Output of a DFT surrogate for materials that may not exist (not simulated directly):

## MnAlMoO₄ (space group Imma)
ML-HSE results
high-frequency dielectric constant: 4.24

## NbHPo₂ (space group R3m)
ML-r²SCAN results
electronic contribution to the dielectric constant from r2SCAN: 15.7

## Np₂Zn₂Cu₃N₆O₂₅ (space group Pnma)
ML-r²SCAN results
high-frequency dielectric constant: 3.39

## Gd₂Mg₂O₅ (space group R3̄m)
ML-HSE results
high-frequency dielectric constant: 3.63

## Sr₂TiFeBiPt₂O₁₁ (space group P4/n)
ML-HSE results
high-frequency dielectric constant: 5.73

## BaCaCoN₂ (space group C2/m)
ML-r²SCAN results
electronic contribution to the dielectric constant from r2SCAN: 7.94

## SrGa₄O₇ (space group C2/c)
ML-r²SCAN results
high-frequency dielectric constant: 3.12

## Li₄SnS₄ (space group Pnma)
ML-r²SCAN results
high-frequency dielectric constant: 4.18

## InBr₂F (space group Immm)
ML-HSE results
high-frequency dielectric constant: 3.37

## SmO(AsO₄) (space group P4/n)
ML-r2SCAN+U+rVV10 and HSE06 results
high-frequency dielectric constant: 3.24

## LiBiSe₂ (space group I4̄2d)
ML-r²SCAN results
electronic contribution to the dielectric constant from r2SCAN: 8.4

## CsCa4Lu2VO10 (space group Ccce)
ML-r²SCAN results
high-frequency dielectric constant: 3.62

## SmBBe₂O₅ (space group P2₁/c)
ML-r²SCAN results
high-frequency dielectric constant: 3.47

## CaFe₃Ti₄S₁₂ (space group P2₁/c)
ML-HSE results
high-frequency dielectric constant: 11.5

## Rb2Ge(OH)6 (space group R-3)
ML-r²SCAN results
high-frequency dielectric constant: 2.53

## Mg₄ZnF₁₀ (space group R3̄m)
ML-r2SCAN+U and HSE06 results
high-frequency dielectric constant: 1.98

## Ra₂V₃Fe₆HO₂₄ (space group P2₁/m)
ML-r2SCAN+U and HSE06 results
high-frequency dielectric constant: 4.62

## Sc₅Bi₃O₁₂ (space group I2₁2₁2₁)
ML-r²SCAN results
high-frequency dielectric constant: 5.06

## Ca₄SnTe₂PbO₁₄ (space group P1̄)
ML-r²SCAN results
electronic contribution to the dielectric constant from r2SCAN: 4.07

## Ba₂CeNbO₆ (space group C2/m)
ML-r2SCAN+U and HSE06 results
high-frequency dielectric constant: 4.29

## LiAg2GaAl2O6 (space group R-3m)
ML-r²SCAN results
high-frequency dielectric constant: 4.75

## Ba3Ga2O6 (space group R-3m)
ML-r²SCAN results
electronic contribution to the dielectric constant from r2SCAN: 3.59

## Ca2TiWO6 (space group R-3)
ML-r2SCAN+U and HSE06 results
high-frequency dielectric constant: 7.27

## Lu₃Al₅Se₁₂ (space group Ia3̄d)
ML-HSE results
high-frequency dielectric constant: 6.65